Estimated by a model fitted to DFT

Calculations on the Co interstitial, q = 0 in SiC (4H) with ML-predicted HSE06 yield a migration energy of 1.43 eV. Calculations on interstitially diffusing Te carrying total charge -2 in Al2O3 (C2/m) (θ-phase) with surrogate HSE06 yield a long-range migration barrier of 1.18 eV. With estimated HSE06, we obtain for Si_O–V_O pair [-2] in ZnO (P63mc) (wurtzite) a migration barrier of 3.14 eV. With ML-estimated r2SCAN, we obtain for C in interstitial configuration with charge +2 in MgO (rock-salt) a migration barrier of 2.33 eV. With ML-predicted r2SCAN, we obtain for Cu on interstitial sites [0] in Y2O3 (bixbyite) a diffusion barrier of 0.72 eV. Calculations on diffusing O interstitials carrying total charge -2 in germanium with ML-r2SCAN yield a kinetic barrier to long-range diffusion of 1.37 eV. With ML-HSE06, we obtain for Ge on Zn moving with a neighbouring V_Zn in the 0 charge state in ZnTe (F-43m) (zinc-blende) a migration enthalpy of 1.77 eV. Calculations on Mo on interstitial sites with charge +6 in Ga2O3 (β-phase) with ML-predicted r2SCAN yield a hopping barrier for long-range diffusion of 1.99 eV. Calculations on Zr atom at an interstitial site in the +2 charge state in YOF (rhombohedral) with estimated HSE06 yield a migration barrier of 1.98 eV. With ML-r2SCAN, we obtain for vanadium migration by the interstitial mechanism in La2O3 (P-3m1) (hexagonal, charge +3) a migration barrier of 1.7 eV. Calculations on Re migration by the interstitial mechanism in TiO2 (P42/mnm) (rutile, charge +2) with ML-predicted r2SCAN yield a migration energy of 1.71 eV. With ML-r2SCAN, we obtain for Ti in interstitial configuration in charge state 0 in Cu2O (Pn-3m) (cuprite) a migration barrier of 0.4 eV.